Compound & Method & Remark & Result \\
\hline
amorphous Si88Yb12 oxide & ML-hybrid DFT (HSE06) & a learned potential made the glass & predicted band gap including tail states 5.8 eV \\
amorphous As25Sb15Se60 & ML-hybrid DFT (HSE06) & a learned potential made the glass & predicted E$_g$ (without band tails) 2.0 eV \\
amorphous Si$_{24.3}$Al$_{11.4}$Ti$_{2.3}$O$_{45.2}$N$_{16.7}$ & ML-DFT (r2SCAN) & a learned potential made the glass & predicted band gap including tail states 2.3 eV \\
amorphous Al-Si-La-O (cation ratio Al:Si:La = 56:37:7) & ML-hybrid DFT (HSE06) & a learned potential made the glass & predicted band gap including tail states 5.5 eV \\
amorphous Al$_{22.5}$Mg$_{20.2}$La$_{4.2}$O$_{38.8}$N$_{14.3}$ & ML-hybrid DFT (HSE06) & a learned potential made the glass & predicted band gap including tail states 3.6 eV \\
amorphous Si$_{21.7}$Al$_{14.9}$Y$_{1.5}$O$_{49.5}$N$_{12.4}$ & ML-DFT (r2SCAN) & a learned potential made the glass & predicted band gap including tail states 3.7 eV \\
amorphous tin-selenium (17 at.% Sn and 83 at.% Se) & ML-r2SCAN+D3 & a learned potential made the glass & predicted E$_g$ (without band tails) 1.4 eV \\
amorphous Mg-Sr-Ti-O (cation ratio Mg:Sr:Ti = 47:43:10) & ML-hybrid DFT (HSE06) & a learned potential made the glass & predicted band gap including tail states 4.3 eV \\
amorphous germanium-antimony-tellurium (40 at.% Ge, 19 at.% Sb and 41 at.% Te) & ML-hybrid DFT (HSE06) & a learned potential made the glass & predicted E$_g$ (without band tails) 1.2 eV \\
amorphous silicon-antimony-selenium (14 at.% Si, 19 at.% Sb and 67 at.% Se) & ML-hybrid DFT (HSE06) & a learned potential made the glass & predicted E$_g$ (without band tails) 2.2 eV \\
amorphous Mg-Si-Ti-O (cation ratio Mg:Si:Ti = 60:27:13) & ML-DFT (r2SCAN) & a learned potential made the glass & predicted band gap including tail states 3.4 eV \\
amorphous silicon-tellurium (15 at.% Si and 85 at.% Te) & ML-hybrid DFT (HSE06) & a learned potential made the glass & predicted E$_g$ (without band tails) 1.4 eV \\
amorphous silicon-arsenic-tellurium-selenium (9 at.% Si, 11 at.% As, 58 at.% Te and 22 at.% Se) & ML-hybrid DFT (HSE06) & a learned potential made the glass & predicted E$_g$ (without band tails) 1.5 eV \\
amorphous silicon-selenium (27 at.% Si and 73 at.% Se) & ML-r2SCAN+D3 & a learned potential made the glass & predicted E$_g$ (without band tails) 2.2 eV \\
amorphous Si-Al-Y-O (cation ratio Si:Al:Y = 60:31:9) & ML-DFT (r2SCAN) & a learned potential made the glass & predicted band gap including tail states 4.7 eV \\
amorphous germanium-sulfur (11 at.% Ge and 89 at.% S) & ML-hybrid DFT (HSE06) & a learned potential made the glass & predicted E$_g$ (without band tails) 3.2 eV \\